Values estimated by a neural network.

Compound	Space group	System	Method	Remark	Result
Nb dissolved in Co at 500 K	-	-	ML-r2SCAN	-	free energy of segregation to grain boundaries -0.55 eV
amorphous Si73Mg21Sc6 oxynitride with 14% N	-	-	ML-HSE06	a learned potential made the glass	predicted gap with tail states 4.73 eV
C1 F2 Ho2	P-3m1	H_i center	an ML model of the study of a defect (r2SCAN+rVV10, against HSE06's band edges)	further charges may be stable	defect's formation energy in mid-gap, under the growth that favours it 0.41 eV
AgInAl4Se8	F-43m	interstitial Al	ML-HSE06	further charges may be stable	transition level above valence band (0/-1) 1.53 eV
a-B0.3Al0.31Si0.23Ti0.16O1.695	-	-	ML-r2SCAN with HSE06's shift	a learned potential made the glass; this method failed a lab check	predicted Tauc gap 4.53 eV
Ir3 O14 Pb5	P-1	(101) face	ML-r2SCAN	-	work function 5.33 eV
amorphous Zn81Ga10In9 oxide	-	-	ML-r2SCAN	a learned potential made the glass	static dielectric constant 12.5
Y2Ag2Hg3Pb3Se10	C2/c	at 300 K	ML-r2SCAN+rVV10	-	isotopically pure lattice thermal conductivity 0.39 W/(m K)